A fitted model's guesses

[ML-r2SCAN+rVV10] Te2Ge [C2/m, no. 12]: zero-point energy = 21.0 meV/atom
[ML-r2SCAN] Y3MoO6(BO3) [P63], at 300 K: phonon thermal conductivity = 2.32 W/(m K)
[ML-r2SCAN shifted to the HSE06 gap] Zn3Sm3K3S3N4 [P21/c, no. 14]: index of refraction along c at a wavelength of 589 nm = 2.36
[ML-r2SCAN] CoAgAs [P4/nmm, no. 129]: imaginary part of the interband dielectric function at 2 eV = 14.7
[ML-r2SCAN] AuCl [P3221, no. 154]: effective longitudinal optical phonon frequency = 15.2 meV
[ML-r2SCAN+rVV10] C8H9FO6 [P-1, no. 2]: estimated smallest direct gap = 3.98 eV
[ML-r2SCAN+rVV10] Ga3ZnKP4 [P3m1, no. 156]: bulk/shear modulus ratio = 1.51
[ML-r2SCAN+rVV10] AgCuVY6BaTe5 [Pmn21, no. 31]: 66 component of the elastic stiffness tensor in Voigt notation = 37.5 GPa
[ML-r2SCAN+rVV10] Ba3La3Ni2N10 [C2/c]: site magnetic moment (max.) = 0.58 Bohr magnetons
[ML-r2SCAN] V4CaBa5 [C2/m, no. 12]: Fermi-level density of states = 0.79 per eV per atom
[ML-r2SCAN] Au5Li13 [P-3m1, no. 164]: density ρ = 6.00 g/cm^3
[ML-HSE06] Bi7TaO16 [P-1]: refractive index n = 2.38
[ML-r2SCAN] Bi3Ba4KO [I4/mcm, no. 140], (100) surface plane: mean tensile surface stress (τ_11 + τ_22)/2 = 0.34 N/m
[ML-r2SCAN+U and HSE06] ScV3O9 [Cc]: optical anisotropy Δn = 0.047
[ML-r2SCAN] PdRhPtSc [F-43m, no. 216]: negative ratio of transverse to axial strain = 0.328
[ML-r2SCAN+U] Mg3NiFe2O4(BO3)2 [Pbam]: ferromagnetic stabilization energy relative to the lowest competing magnetic order = -40 meV per magnetic atom